# Estimates from a network trained on simulations for real and hypothetical materials (not simulated directly)

compound  symmetry  case  functional  remark  result
Co10Ga8Sb5(010) surface  Fmm2, orthorhombic  -  ML-r2SCAN  -  work function 4.54 eV
BiK5Cs2As3  R-3, rhombohedral  -  ML-r2SCAN  -  shear modulus 7.2 GPa
NaTa0.75Nb0.25O3/PbSnO3 heterojunction grown on YScO3(001)  -  -  an ML model of a dielectric-dependent hybrid + SOC  this method failed a lab check  hole barrier from the first layer into the second -0.65 eV
C11H15N5S(010) surface  P-1, triclinic  -  ML-r²SCAN+rVV10  -  surface energy 0.12 J/m²
Cr3Y2Ba3O11  I4/mmm, tetragonal  one yttrium and one barium atom with their lattice sites swapped, charge: 0  ML-r2SCAN  -  energy to exchange two nearby atoms 1.41 eV
calcium diantimonide(10-2) surface  P2_1/m, monoclinic  -  ML-r²SCAN+rVV10  -  work function 3.75 eV
zinc monouranate  Imma, orthorhombic  calculated at 300 K  ML-r²SCAN+U  -  isotopically pure lattice thermal conductivity 4.1 W/(m K)
Sc2Mo2O7  P-1  -  ML-r²SCAN+U  -  electron effective mass 3.8 electron masses
Hf6MgY2O16  R-3, rhombohedral  -  ML-r2SCAN  -  estimated band gap 4.91 eV
PbLi6O5  I4mm, tetragonal  -  ML-r2SCAN  -  electronic permittivity 3.67
Pd3S(110)/PdGe(011)  -  -  ML-r²SCAN+rVV10  this method failed a lab check  work of separation 2.67 J/m²
Al(100)/Sr3SiO5(101)  -  -  ML-r²SCAN+rVV10  this method failed a lab check  work of separation 1.32 J/m²
film of Al3Ru on a-HfO2  -  -  ML-r2SCAN  a learned potential made the glass  unrelaxed work of separation 2.07 J/m²
dicalcium uranate  P-1, triclinic  -  ML-r²SCAN+U  -  estimated band gap 2.51 eV
K2Li2Ni3Mn2O14As2(001) surface  P-1, triclinic  -  ML-r²SCAN+U+rVV10  -  ionization energy 4.40 eV
Sc2IrGe3  Cm  -  ML-r2SCAN  -  formation energy -0.70 eV per atom
RbFe2P2  I4/mmm  -  ML-PBEsol  -  formation energy -0.58 eV per atom
manganese ditelluride(211) surface  Pa-3, cubic  -  ML-r2SCAN  -  surface energy 0.40 J/m²
Pt15HfS32  R-3m, rhombohedral  -  ML-r²SCANh  -  formation energy -0.55 eV per atom
a-As15Si5Se80  -  -  ML-HSE06  a learned potential made the glass  estimated gap without tail states 2.24 eV
amorphous 62.6B2O3–37.4SiO2 (mol%)  -  -  ML-r²SCAN+rVV10  a learned potential made the glass  density 2.05 g/cm³
Fe74P9B9La8 metallic glass  -  -  ML-r2SCAN  a learned potential made the glass  density 6.96 g/cm³
SnZn3Rh4  P4/mmm, tetragonal  -  ML-r²SCAN, quasi-harmonic to first order  -  mean linear thermal expansion at 300 K by r2SCAN 10.7 10⁻⁶/K
V5Mn4C2  I4/mmm  -  ML-r2SCAN  -  phonon-limited resistivity at 300 K 45.0 μΩ cm